Machine-learning estimates, not calculations

estimated HSE06 run on Hf0.5Zr0.5O2 in hafnia's polar orthorhombic form, with Hf and Zr in alternate (001) planes, copper atom occupying a zirconium site paired with a lithium atom occupying a hafnium site (remark: shallow levels aren't counted) finished: transition level above valence band (+1/0) = 0.6 eV
ML-HSE06 run on orthorhombic Si2N2O, 1NN complex of the As-on-Si substitution with O on the N sublattice (remark: shallow levels aren't counted) finished: transition level above valence band (0/-2) = 5.14 eV
ML-predicted HSE06 run on fluorite CaF2, Cr interstitial adjacent to Ag substituting for Ca (remark: shallow levels aren't counted) finished: 0/-1 level, VBM-referenced = 6.76 eV
ML-HSE06 run on wurtzite ZnO (space group P63mc), complex of nitrogen replacing an oxygen atom and a Cr_i interstitial (remark: shallow levels aren't counted) finished: thermodynamic +3/+2 level above the valence band = 0.2 eV
ML-predicted HSE06 run on monoclinic HfO2 (space group P21/c), complex of an extra Ni atom between lattice sites and Lu on the Hf sublattice at nearest-neighbour separation (remark: shallow levels aren't counted) finished: position of the +2/+1 level above the VBM = 1.31 eV
ML-estimated HSE06 run on antiferrodistortive SrTiO3, nearest-neighbor pair of a Co_i interstitial and substitutional N on the O sublattice (remark: shallow levels aren't counted) finished: ε(+6/+5) referenced to the valence band edge = 1.27 eV
ML-HSE06 run on monoclinic Ga2O3, aluminum on the gallium site next to iron replacing a gallium atom (remark: shallow levels aren't counted) finished: E(+1/0) − E_VBM = 0.67 eV
estimated HSE06 run on bulk 2H-WSe2, nearest-neighbor pair of a F_i interstitial and gallium in place of one tungsten atom (remark: shallow levels aren't counted) finished: -2/-3 level, VBM-referenced = 1.03 eV